ML estimates for known or invented materials (not first-principles results)

ML-DFT (r2SCAN) run on amorphous As94Sr6 oxynitride with 16% N (remark: a learned potential made the glass) finished: predicted gap with tail states = 2.6 eV
ML-DFT (r2SCAN) run on amorphous 63.9MgO·26.5Al2O3·9.5Sc2O3 (remark: a learned potential made the glass) finished: predicted gap with tail states = 3.8 eV
ML-hybrid DFT (HSE06) run on amorphous La0.58Si0.38Ti0.04O1.181N0.353 (remark: a learned potential made the glass) finished: predicted gap with tail states = 4.1 eV
ML-hybrid DFT (HSE06) run on amorphous Ge36As20S44 (remark: a learned potential made the glass) finished: predicted gap without tail states = 2.1 eV
ML-r2SCAN+D3 run on amorphous Ge26Sb26Te25Se23 (remark: a learned potential made the glass) finished: predicted gap without tail states = 1.1 eV
ML-DFT (r2SCAN) run on amorphous Si45Sc23Mg17Ta15 oxide (remark: a learned potential made the glass) finished: predicted gap with tail states = 4.1 eV
ML-hybrid DFT (HSE06) run on amorphous Se53Ta47 oxide (remark: a learned potential made the glass) finished: predicted gap with tail states = 4.3 eV
ML-hybrid DFT (HSE06) run on amorphous 79.5SiO2·13.6Y2O3·6.8SrO (remark: a learned potential made the glass) finished: predicted gap with tail states = 5.8 eV